The numbers that follow are not calculations or measurements: all are machine-learned estimates of what the specified method would give. Some random noise has been added.

Property: relaxed work of separation (cost per unit area of detaching the film, with the impurity on the more favourable face); system: the Pd(001)/TaN-terminated TaN(10-11) (tungsten carbide structure) stack with Cl at a coverage of 3/4 ML between the layers (remark: not checked against measurements); surrogate r2SCAN meta-GGA value: about 0.3 J/m^2.
For the interface between W(110) and LaOBr(001) (matlockite type) containing a sheet density of 5.8e14 B atoms per cm² (remark: not checked against measurements), surrogate r2SCAN meta-GGA gives the relaxed work of separation (cost per unit area of detaching the film, with the impurity on the more favourable face) as about 0.07 J/m^2.
The entry for Sr<sub>Si</sub>–B<sub>Si</sub> in zinc-blende Si<sub>0.5</sub>Ge<sub>0.5</sub> (compositionally ordered alloy) records the surrogate HSE06 hybrid DFT binding energy (positive if they attract) (between neutral defects) as 0.6 eV.
For a system consisting of interstitial Au next to interstitial Nb in zinc-blende ZnSe (F-43m), the surrogate HSE06 hybrid DFT binding energy (neutral defects, > 0 is attractive) is 1.5 eV.
For the binding energy E_b (neutral defects, positive means attraction) for the vacancy–hafnium complex (V_O–Hf_i) in rutile GeO2 (P42/mnm), the surrogate HSE06 hybrid DFT value is about 1.34 eV.
The entry for a vacancy of Al next to Fe on Al's site in theta-Al2O3 (C2/m) records the surrogate HSE06 hybrid DFT binding energy (positive if they attract) (between neutral defects) as about 1.9 eV.
The interface segregation energy (referenced to the dopant inside the semiconductor, negative if the best interface site attracts it) that surrogate r2SCAN meta-GGA assigns to the Zn/Si(111) interface with the Ni_i defect (remark: an idealized interface) is -1.7 eV.
The surrogate r2SCAN meta-GGA number for the segregation energy (dopant energy at the best interface site minus that inside the semiconductor) of an extra F atom between lattice sites located at the Ge(110)/In (body-centred tetragonal) boundary (remark: an idealized interface) is -1.61 eV.
Checked the surrogate r²SCAN+rVV10 separation energy per unit area (after relaxation, impurity kept on the side that minimizes the energy) for Au(001)/V-terminated VB2(0001) (aluminium diboride type) with Ti at a dose of 1.4e15 cm^-2 between film and substrate (remark: this method has passed no lab check, and failed one on pairs that react) and got about 4.74 J/m^2.
Our surrogate HSE06 hybrid DFT estimate of the binding energy (positive if they attract) (between neutral defects) for Be on Ge's site next to In on Ge's site in zinc-blende SiGe (F-43m, an ordered alloy) is 0.6 eV.
For a vacancy–carbon defect pair (V_Mo–C_S) in 2H-molybdenum disulfide, surrogate HSE06 hybrid DFT gives the E_b (neutral defects, energy released on pairing) as about 1.2 eV.
The surrogate r2SCAN meta-GGA number for the segregation energy per dopant atom of the V (bcc)/SiGe(001) interface with substitutional Ga on the Si site (remark: an idealized interface) is about -0.7 eV.
Surrogate r2SCAN meta-GGA predicts the work of separation after relaxation for a layer of Rh(111) on a substrate of BeAl2O4(100) (olivine type) with a sheet density of 4.1e14 H atoms per cm² sandwiched between them (remark: not checked against measurements) to be 1.17 J/m^2.
The surrogate HSE06 hybrid DFT prediction for the binding energy (positive if they attract) (between neutral defects) of the (S(P) + O(i)) complex in zincblende GaP is about 1.4 eV.
The interstitial detachment energy (cost of moving the added interstitial far from the cluster, all species neutral) for an extra Al atom between lattice sites attached to a dopant-vacancy complex of composition In2V in diamond-cubic Ge (Fd-3m), according to surrogate HSE06 hybrid DFT, is 3.2 eV.
